Learned estimates of DFT results for real and hypothetical materials (not first-principles results)

crystal	symmetry	system	theory	remark	result
Pm-3m KMgF3(110) deposited on Fd-3m Si(100), fit 3	-	-	ML-r2SCAN+rVV10 with HSE06 band edges	-	valence band discontinuity ΔEv (positive if higher in KMgF3) -6.63 eV
InxGa1−xAs (x = 0.625)/Si1−xGex (x = 0.53125) heterojunction, strained to InP (001)	-	-	ML-HSE06 with spin–orbit coupling	this method failed a lab check	valence band discontinuity ΔEv (positive if higher in In0.625Ga0.375As) -0.30 eV
film of W(110) on 4H-structured SiC(10−10)	-	-	ML-r2SCAN+rVV10 with HSE06 band edges	-	n-SBH 1.54 eV
Pd(001) on Ca-ended CaSnO3(010) (orthorhombic perovskite structure)	-	-	ML-r2SCAN+rVV10	this method failed a lab check	interfacial cleavage energy 1.22 J/m2
Al0.3125Ga0.6875As/Al0.1875Ga0.8125As on AlAs(001)	-	-	ML-HSE06 with spin–orbit coupling	this method failed a lab check	valence band discontinuity ΔEv (positive if higher in Al0.3125Ga0.6875As) -0.07 eV
Ge9H10TlNO12	P-1, no. 2	-	ML-r2SCAN+rVV10	-	predicted bandgap 3.76 eV
ordered Ba0.125Ca0.875O	F-43m, no. 216	-	ML-r2SCAN, averaged at 300 K, over all directions	-	average hole effective mass 2.29 m_e
Ca2Sb2O7	Imma, no. 74	point defect Li_Ca	ML-HSE	further charges may be stable	(+/0) defect level above the top of the valence band 0.30 eV